Machine-learning estimates, not calculations

Compound, Theory, Remark, Result
tetragonal NbRu(110) grown on cubic Mo3Si(111), ML-estimated r2SCAN+rVV10, -, ideal work of separation (W_sep) 4.9 J/m^2
P-421c Pd4S(001) on Fm-3m Al(111), ML-estimated r2SCAN+rVV10, -, ideal work of separation (W_sep) 4.2 J/m^2
orthorhombic YSi(001) grown on monoclinic Pb2O3(100), ML-estimated r2SCAN+rVV10, this method failed a lab check: work of separation, ideal work of separation (W_sep) 1.9 J/m^2
P6/mmm NbAu2(11-20) on Pa-3 CoS2(100), ML-estimated r2SCAN+rVV10, -, ideal work of separation (W_sep) 2.3 J/m^2
monoclinic LiTa3O8(110) grown on cubic Rb2SnCl6(110), ML-estimated r2SCAN+rVV10, -, ideal work of separation (W_sep) 0.3 J/m^2
cubic Ti3AlN(111) grown on rhombohedral GaGeTe(0001), ML-estimated r2SCAN+rVV10, this method failed a lab check: work of separation, ideal work of separation (W_sep) 1 J/m^2
cubic HoMg(110) grown on hexagonal LaZn5(0001), ML-estimated r2SCAN+rVV10, -, ideal work of separation (W_sep) 2.6 J/m^2
Zr(0001)/tetragonal zirconia-structured HfO2(001), ML-estimated r2SCAN+rVV10, this method failed a lab check: a work of adhesion's change between two substrates, separation work 2.4 J/m^2
tetragonal InBi(001) grown on hexagonal YCu5(10-10), ML-estimated r2SCAN+rVV10, -, ideal work of separation (W_sep) 1.5 J/m^2
Tl(0001)/MoN(10−11), ML-estimated r2SCAN+rVV10, "this method has passed no lab check, and failed one on pairs that react", separation work 1.6 J/m^2
I41/amd Mo2N(001) on P42/mnm SnO2(100), ML-estimated r2SCAN+rVV10, this method failed a lab check: work of separation, ideal work of separation (W_sep) 2.4 J/m^2
orthorhombic Ag2BaSnSe4(010) grown on cubic InP(111)B, ML-estimated r2SCAN+rVV10, -, ideal work of separation (W_sep) 1 J/m^2
orthorhombic NiB(010) grown on cubic RbAu(100), ML-estimated r2SCAN+rVV10, this method failed a lab check: work of separation, ideal work of separation (W_sep) 1.3 J/m^2
orthorhombic YSi(010) grown on cubic CuCl(111)A, ML-estimated r2SCAN+rVV10, this method failed a lab check: work of separation, ideal work of separation (W_sep) 1.8 J/m^2
tetragonal Ta2B(101) grown on trigonal Si3N4(10-10), ML-estimated r2SCAN+rVV10, this method failed a lab check: work of separation, ideal work of separation (W_sep) 3.9 J/m^2
tetragonal Ni2B(101) grown on tetragonal La2O2Te(102), ML-estimated r2SCAN+rVV10, this method failed a lab check: work of separation, ideal work of separation (W_sep) 1.2 J/m^2
P63/mmc Be(0001) on P63/mmc Al5C3N(0001), ML-estimated r2SCAN+rVV10, this method failed a lab check: work of separation, ideal work of separation (W_sep) 1.2 J/m^2
TiSi2(001) (Cmcm) grown on cubic YZn(110), ML-estimated r2SCAN+rVV10, -, ideal work of separation (W_sep) 2.7 J/m^2
cubic YPtSb(110) grown on tetragonal CdZnTe2(100) [zincblende (110)], ML-estimated r2SCAN+rVV10, -, ideal work of separation (W_sep) 1.3 J/m^2
P6/mmm MgB2(0001) on Pm-3m TlCl(110), ML-estimated r2SCAN+rVV10, this method failed a lab check: work of separation, ideal work of separation (W_sep) 0.7 J/m^2
hexagonal Co(0001) grown on trigonal CaMg2N2(0001), ML-estimated r2SCAN+rVV10, this method failed a lab check: work of separation, ideal work of separation (W_sep) 1.3 J/m^2
hexagonal V2AlC(0001) grown on monoclinic Ba2ZnO3(010), ML-estimated r2SCAN+rVV10, this method failed a lab check: work of separation, ideal work of separation (W_sep) 1.2 J/m^2
I4/mmm TiH2(112) on C2/m As2Te3(100), ML-estimated r2SCAN+rVV10, this method failed a lab check: work of separation, ideal work of separation (W_sep) 0.7 J/m^2
cubic GaSb(111)B grown on tetragonal TlInTe2(100), ML-estimated r2SCAN+rVV10, -, ideal work of separation (W_sep) 0.4 J/m^2